Surrogate-model predictions

zinc-blende ZnSe (F-43m), Co_i defect and an interstitial N atom on neighbouring sites by surrogate HSE06 (remark: shallow levels aren't counted) -> +1/0 level, VBM-referenced 0.89 eV
zinc-blende ZnS, substitutional Al on the Zn sublattice paired with interstitial Li by ML-HSE06 (remark: shallow levels aren't counted) -> transition level above valence band (+2/0) 2.62 eV
A-type La2O3, single Ta atom replacing La next to an extra Co atom between lattice sites by surrogate HSE06 (remark: shallow levels aren't counted) -> thermodynamic charge transition level (+2/+1) from the valence band 4.14 eV
zinc-blende GaAs, one Mg atom in place of a host Ga atom immediately neighbouring substitutional Ga on the As site by estimated HSE06 (remark: shallow levels aren't counted) -> (+1/0) level measured from the valence band maximum 0.13 eV